{"compound": "Co2GaAl", "space_group": "Pmn2_1", "system": "(0 1 1) slab", "method": "ML-r²SCAN", "surface energy [J/m²]": 2.07}
{"compound": "LiTa2B6", "space_group": "Cmm2", "method": "ML-r2SCAN+rVV10", "bulk modulus [GPa]": 251}
{"compound": "CsO4S5", "space_group": "P-1", "method": "ML-HSE06", "estimated band gap [eV]": 2.94}
{"compound": "Mn3Se2S", "space_group": "Cmc2_1", "system": "(0 4 1) slab", "method": "ML-r2SCAN+rVV10", "surface energy [J/m²]": 0.62}
{"compound": "monoclinic SrGeO3 (10-1)/hexagonal NbN (10-11) stack, lattice match 2", "method": "ML-r2SCAN+rVV10", "remark": "this method failed a lab check", "work of separation [J/m²]": 2.36}
{"compound": "Zn3BeO4", "space_group": "I-42m", "system": "F on O's site", "method": "an ML model of the study of a defect (r2SCAN, against HSE06's band edges)", "remark": "further charges may be stable", "defect's formation energy in mid-gap, under the growth that favours it [eV]": -0.38}
{"compound": "X1-La2SiO5 (010)/tetragonal TeO2 (110) stack, lattice match 2", "method": "ML-r2SCAN+rVV10", "remark": "this method failed a lab check", "work of separation [J/m²]": 0.86}
{"compound": "VTcPbCl11", "space_group": "R-3c", "method": "ML-r2SCAN+rVV10", "mean electron mass [electron masses]": 8.1}
{"compound": "Au (111) bonded to N-terminated Ti3AlN (001) (antiperovskite structure)", "method": "ML-r2SCAN+rVV10", "remark": "this method failed a lab check", "work of separation [J/m²]": 2.62}
{"compound": "GaRhSbO6", "space_group": "P42nm", "method": "ML-r²SCAN", "hole mass [m_e]": 3.09}
{"compound": "Zr8C2N3", "space_group": "C2/m", "system": "C–Zr exchange defect, charge: 0", "method": "ML-r²SCAN", "energy to exchange two nearby atoms [eV]": 10.61}
{"compound": "ZrSc4Hf2O12", "space_group": "P1", "system": "neutral O vacancy, O-rich", "method": "ML-r²SCAN", "defect formation energy [eV]": 6.73}
{"compound": "P4/mbm Ta3B2(100) on P63mc BeO(11-20)", "method": "ML-r2SCAN+rVV10 with HSE06 band edges", "remark": "this method failed a lab check", "electron barrier [eV]": 4.54}
{"compound": "MgPtO3", "space_group": "R-3c", "system": "H in an interstitial position (H(i))", "method": "ML-HSE06", "remark": "further charges may be stable", "transition level above valence band (+1/0) [eV]": 2.12}
{"compound": "In0.4375Ga0.5625As0.625P0.375–In0.3125Al0.6875As0.3125P0.6875 heterointerface, (110) orientation, at the in-plane lattice constant of GaP", "method": "ML-HSE06 + SOC", "remark": "this method failed a lab check", "hole barrier from the first layer into the second [eV]": 0.66}
{"compound": "glassy Al0.5Sc0.35Lu0.15Ox", "method": "ML-r2SCAN+rVV10", "remark": "a learned potential made the glass", "formation energy [eV/atom]": -3.51}